Estimates, from a fitted model

# ML-estimated Young's modulus [GPa]; ML-estimated linear thermal expansion coefficient [ppm/K]; ML-estimated formation enthalpy [eV/atom]
Sr₂Ni: 20 24.3 -0.05
Ca₃Mo₁.₉W₀.₁O₇: 150 10.2 -2.76
Mo₅GeNb₂: 310 7.1 -0.21
WScV: 120 7.2 -0.02
Fe₂AlC: 240 10.9 -0.17
HfNi12: 220 11.9 -0.19
Sc₃Fe₃.₆₁Al₀.₃₉: 130 13.3 -0.27
Mg₁₃Mn: 57 23.8 0.01
TiC₀.₃₃N₀.₄₉₃O₀.₀₈₇: 430 9.1 -1.63
CrB₀.₃₈₈N₀.₅₈₂: 430 8.8 -0.57
Co₄Nb₂Br₀.₀₆O₈.₉₄: 150 9.7 -2.04
Ca5GaLu3: 35 18.6 -0.18
Fe₂YbIrO₆: 180 7.9 -1.93
Ta₀.₁₄V₀.₈₆C: 470 8.1 -0.57
Zr0.11W0.89C: 552 5.1 -0.25
Mg₀.₈Sc₀.₂: 60 19.7 -0.07
Os₁₂Te₅: 140 7.2 0.18
Ta₁.₃₂Mn₁.₆₈: 260 10.9 -0.16
Co₃S: 170 12.7 -0.20
Fe₂.₇Cu₀.₃Al: 170 13.6 -0.17
Ta0.82Ti0.18C: 526 7.2 -0.81
CoNbVAlZrC₅ (space group Fm3̄m): 340 8.1 -0.48
Ba₀.₉₂Ni₄Sb₈.₇₁Ge₃.₂₉: 110 13.0 -0.31
Ti₃AlON: 270 9.3 -1.75